A fitted model's guesses for possibly hypothetical materials (not calculations).

According to ML-r2SCAN meta-GGA, NiBiO(VO4) (P-1) has a Debye temperature θD from the average phonon frequency of 687 K. At the ML-r2SCAN meta-GGA level, Ru2MnMg (P4/mmm) shows a 66 component of the elastic stiffness tensor in Voigt notation of 97 GPa. According to ML-r2SCAN meta-GGA, Ga2Ni9Fe (P4/mmm) has a high-frequency edge of the phonon DOS of 315 1/cm. According to ML-r2SCAN+rVV10, La3GdY4Te9H4C3 (P6mm) has a predicted logarithmic volume derivative of the minimum direct bandgap of 1.7 eV. According to ML-r2SCAN+rVV10 shifted to the HSE06 gap, S10H10O3 (P-1) has a V-number of 20. According to ML-r2SCAN meta-GGA, Pd2Ag2ZrMg4Ba (Pc) has an intensity reflection coefficient at 550 nm of 61 %. According to ML-r2SCAN+U, Mo3AlNaO8 (P3m1) has a hydrostatic pressure coefficient of the energy gap of -2 meV/GPa. According to ML-r2SCAN+rVV10 shifted to the HSE06 gap, MnBiO2F (Cc) has a birefringence in the long-wavelength limit of 0.09. According to ML-r2SCAN+U, LiAlO5Sb (Pnma) has a predicted derivative of the band gap with respect to ln V of -0.4 eV. According to ML-r2SCAN meta-GGA, Sn3Pt4Pr6 (I4/mcm) has a real relative permittivity (n² − k²) at 633 nm of 1. According to ML-r2SCAN meta-GGA, Mo2CaGe2B (P3) has an interband contribution to ε2 at 1 eV of 19. At the ML-r2SCAN+rVV10 level, AgNdSeS (R-3m) shows an energy spacing of the two uppermost valence bands of 0.00 eV.